None of the values below was calculated or measured; each is a machine-learned estimate of what the named method would yield. Some random noise has been added.

The estimated HSE06 number for the neutral-state binding energy of SiGe, ordered as zinc blende (the real alloy is random) with substitutional Sb on the Ge site sitting right next to an extra Co atom between lattice sites is 0.0 eV.
If you need the solute segregation energy (energy with the dopant at its preferred interface site less that with it in the semiconductor) for S on the Si sublattice at the TaPt2 (relaxed from COD 1523693)/Si(001) interface (remark: an idealized interface), estimated r2SCAN gives -2.4 eV.
The estimated HSE06 value of the incremental interstitial binding energy for Si containing Li at an interstitial site attached to a vacancy whose nearest neighbours include one P (remark: all defects neutral) is 2.4 eV.
Here the neutral-state binding energy for the Zr interstitial paired with the Cd_Si substitutional defect at nearest-neighbour distance in SiGe is given by estimated HSE06 as about 1.77 eV.
According to estimated HSE06, the defect-pair binding energy (all species neutral, positive for attraction) for the 1NN complex of the Zn_Mo substitutional defect with an extra N atom between lattice sites in MoS2 (P63/mmc) equals about 2.7 eV.
The estimated HSE06 prediction for the pairing energy (isolated neutral defects minus neutral pair, positive if bound) of the Cl_i defect directly beside a single Mn atom replacing In in zinc-blende InP is 0.5 eV.
If you need the segregation energy (best interface site versus semiconductor bulk, negative values favour pile-up) for the Hf_i defect at the interface of Si(001) with an overlayer of Ca (fcc) (remark: an idealized interface), estimated r2SCAN gives -1.18 eV.
For reference, the estimated r2SCAN+rVV10 interfacial work of separation for Mo-ended Mo2B(001) (CuAl2 structure) coated with Sn(100), with 9.3 atoms/nm² of C at the boundary (remark: this method has passed no lab check, and failed one on pairs that react) is about 1.0 J/m².
The table lists the estimated r2SCAN+rVV10 impurity-modified work of separation for the interface between W(110) and rock salt-type NaF(001) containing F impurities at 7.2e14 cm⁻² (remark: this method failed a lab check: a work of adhesion's change between two substrates) as 0.6 J/m².
